# Estimates from a network trained on simulations

| formula | symmetry | functional | max. plasma freq. [eV] |
|---|---|---|---|
| orthorhombic Sr₂GeBi₅ | Cmmm, orthorhombic | ML-r2SCAN+rVV10 | 6.04 |
| tetragonal Al₃NiRh₄La₂ | P-4m2, tetragonal | ML-r²SCAN | 3.14 |
| monoclinic EuBa₂O₄ | C2/m, monoclinic | ML-r²SCAN | 1.20 |
| monoclinic Cr₁₃Si₆GePd₃ | C2, monoclinic | ML-r²SCAN | 1.51 |
| monoclinic Zn₂Ni₄Sr₃ | C2/m, monoclinic | ML-r²SCAN | 4.26 |
| orthorhombic Ga₄Ca₂MgSr | Amm2, orthorhombic | ML-r²SCAN | 3.87 |
| monoclinic Pt₁₂Sn₉Cu₂CaBa₆ | P2/m, monoclinic | ML-r²SCAN | 4.13 |
| tetragonal Pt₂NiTa | P4/mmm, tetragonal | ML-r²SCAN | 4.49 |
| monoclinic AuPtIn₄Al₆Ba₂ | C2/c, monoclinic | ML-r²SCAN | 4.22 |
| orthorhombic Np₄C₂Br₅ | Immm, orthorhombic | ML-r2SCAN+rVV10 | 1.76 |
| orthorhombic Mn₂AlB₂ (manganese aluminum boride) | Cmmm, orthorhombic | ML-r²SCAN | 4.15 |
| tetragonal MgTiSi₂ | P4/nmm, tetragonal | ML-r²SCAN | 3.48 |
| Zr3Co5Al6 | I4/mmm | ML-r²SCAN | 2.77 |
| Y5Al7FeCu2Rh | Pmmn | ML-r²SCAN | 2.53 |
| tetragonal NiMnHo₂Ca | P4/mmm, tetragonal | ML-r²SCAN | 2.71 |
| orthorhombic Ga₃ZnAu | Cmcm, orthorhombic | ML-r²SCAN | 6.93 |
| rhombohedral SnNi₂Sc | R-3m, rhombohedral | ML-r²SCAN | 4.54 |
| rhombohedral AgAu₂NiSc₄ | R-3m, rhombohedral | ML-r²SCAN | 5.03 |
| monoclinic La₆AsN₂Te₃ | C2/m, monoclinic | ML-r2SCAN+rVV10 | 2.63 |
| Nb3CoAl3Si2 | P-62m | ML-r²SCAN | 2.85 |
| tetragonal Zn₂InB | P4/mmm, tetragonal | ML-r²SCAN | 8.61 |
| orthorhombic WZnAl₂TaSc₂ | Pmm2, orthorhombic | ML-r²SCAN | 3.59 |
| tetragonal GaCa₂ | I4/mcm, tetragonal | ML-r²SCAN | 4.26 |
| monoclinic AuIn₂ZnSr₄C₂ | Cm, monoclinic | ML-r2SCAN+rVV10 | 4.10 |